A fitted model's guesses (not first-principles results).

Y3Al11Ni6Pd4 (space group Immm) by ML-DFT (r2SCAN) -> plasma energy ħω_p 3.46 eV
Mn3Fe7Si2N5 (space group C2) by ML-DFT (r2SCAN) -> plasma energy ħω_p 1.61 eV
SrPd5(11-21) (P6/mmm)/AlGa3N4(010) (Cm) [wurtzite (11-20)] by ML-r²SCAN+rVV10 (remark: this method failed a lab check) -> W_sep 2.03 J/m^2
GaN with an amorphous Hf0.7Ge0.3O1.45N0.36 overlayer by ML-r²SCAN with hybrid band edges (remark: a learned potential made the glass; this method failed a lab check) -> conduction band discontinuity (Hf0.7Ge0.3O1.45N0.36 relative to GaN) 1.39 eV
Ru3Al (space group P63/mmc), (0001) surface by ML-DFT (r2SCAN) -> E_vac − E_F 4.83 eV
BaGa3FeO7 (space group Pmc21) by ML-G0W0@HSE06 with spin-orbit coupling -> predicted band gap 5.31 eV
MgB2(10-10) (P6/mmm)/SiGe(110) (F-43m) by ML-r²SCAN+rVV10 with HSE06 band edges (remark: this method failed a lab check) -> Schottky barrier height for electrons 0.73 eV
BaCaNF (space group I41/amd) by ML-DFT (r2SCAN) -> static dielectric constant ε_0 33.4
ScNi5 on ZnO(0001) by ML-DFT (r2SCAN) -> interfacial energy per unit area (γ_int) -1.66 J/m^2
single-layer BiOCl/ZrTe2 interface by ML-r²SCAN+rVV10 -> energy per unit area to separate the interface into unrelaxed slabs 0.21 J/m^2
Nb3GeN (space group Cmcm), (001) surface by an ML model of the study of adsorption in HSE06+D4 (starting from r²SCAN's structures) -> adsorption energy of hydrogen from HSE06 with the D4 dispersion correction -1.17 eV
Li2BiO(BO3) (space group P21/c), (100) surface, from the bulk band edges by ML-hybrid DFT (HSE06) -> E_vac − E_VBM 6.41 eV